Machine-learning estimates, not calculations

β-Si3N4, one Ti atom in place of a host Si atom immediately neighbouring the Sc_Si substitutional defect / ML-predicted HSE06 / complex binding energy for total charge -1 0.08 eV
corundum (Al2O3), substitutional Sn on the Al site in the first coordination shell of the Ge-on-Al substitution / estimated HSE06 / fixed-charge binding energy for Ge_Al(-3) + Sn_Al(-1) → Ge_Al–Sn_Al(-4) -0.19 eV
β-Ga2O3, substitutional Ta on the Ga sublattice next to a Cl interstitial / estimated HSE06 (remark: shallow levels aren't counted) / ε(+3/+2) above the valence band maximum 1.95 eV
alpha-quartz SiO2 (P3221), interstitial Be next to interstitial Cu / surrogate HSE06 / charge-conserving binding energy for Be_i(0) + Cu_i(+1) → Be_i–Cu_i(+1) 2.07 eV
litharge-type SnO, Ba on the Sn site next to an In atom occupying a Sn site / ML-estimated HSE06 (remark: shallow levels aren't counted) / E_C − ε(0/-1) 0.49 eV
bixbyite In2O3, C on In's site next to Ni on In's site / ML-estimated HSE06 / energy gain upon C_In(+1) + Ni_In(0) → C_In–Ni_In(+1) 0.72 eV
GaP, interstitially diffusing Mn with charge +1, zinc-blende / ML-estimated r2SCAN / migration barrier 0.79 eV
fluorite CaF2, P_Ca substitutional defect next to Zn occupying one Ca site / ML-predicted HSE06 / binding energy in the neutral charge state 0.67 eV